1. Na6Ge2O7 in C2/c: ML-DFT-r2SCAN shear modulus 30.0 GPa
2. Ni3B (010) [Pnma] on Mg3BN3 (10-10) [P63/mmc]: ML-r²SCAN+rVV10 (remark: this method failed a lab check) separation work 2.32 J m⁻²
3. Mg2AgFe in C2/m: ML-DFT-r2SCAN shear modulus 31.6 GPa
4. Ba6Si2PH9 in P21/c, (100) surface: ML-r²SCAN+rVV10 VBM depth below vacuum 2.75 eV